# ML estimates for known or invented materials (not calculations)

- La2O3 (110) (Ia-3) contacted by PtCoO2 (01-12) (R-3m): ML-r2SCAN+rVV10 with HSE06 band edges (remark: this method failed a lab check) electron barrier 3.0 eV
- CaWO4 (101) (I4_1/a) contacted by LaMg2 (111) (Fd-3m): ML-r2SCAN+rVV10 with HSE06 band edges (remark: this method failed a lab check) electron barrier 0.5 eV
- Pr2O2S (01-11) (P-3m1) contacted by WTe2 (001) (Pmn2_1), fit 2: ML-r2SCAN+rVV10 with HSE06 band edges (remark: this method failed a lab check; 4f levels left out) electron barrier 2.6 eV
- Ho2O2Se (0001) (P-3m1) contacted by MgAg (111) (Pm-3m): ML-r2SCAN+rVV10 with HSE06 band edges (remark: this method failed a lab check; 4f levels left out) electron barrier 0.9 eV
- P63/mmc Ti2GaN(10-10) on P42/nmc HgI2(001), fit 2: ML-r2SCAN+rVV10 with HSE06 band edges (remark: this method failed a lab check) electron barrier 0.0 eV
- AlSb (110) (F-43m) contacted by TiC (100) (Fm-3m): ML-r2SCAN+rVV10 with HSE06 band edges (remark: this method failed a lab check) electron barrier 1.0 eV
- GaSb (100) (F-43m) contacted by MgPd (110) (Pm-3m): ML-r2SCAN+rVV10 with HSE06 band edges (remark: this method failed a lab check) electron barrier 0.6 eV
- Si (100) (Fd-3m) contacted by V3B4 (001) (Immm): ML-r2SCAN+rVV10 with HSE06 band edges (remark: this method failed a lab check) electron barrier 0.6 eV
- CeO2 (111) (Fm-3m) contacted by NiTe2 (0001) (P-3m1): ML-r2SCAN+rVV10 with HSE06 band edges (remark: this method failed a lab check) electron barrier 1.1 eV
- BaAl2Se6 (001) (Cmce) contacted by Au (111) (Fm-3m): ML-r2SCAN+rVV10 with HSE06 band edges (remark: this method failed a lab check) electron barrier 1.2 eV
- MoTe2 (0001) (P6_3/mmc) contacted by Ti2AlN (0001) (P6_3/mmc): ML-r2SCAN+rVV10 with HSE06 band edges (remark: this method failed a lab check) electron barrier 0.4 eV
- SiO2 (001) (I-42d) contacted by LiGa (110) (Fd-3m): ML-r2SCAN+rVV10 with HSE06 band edges (remark: this method failed a lab check) electron barrier 2.5 eV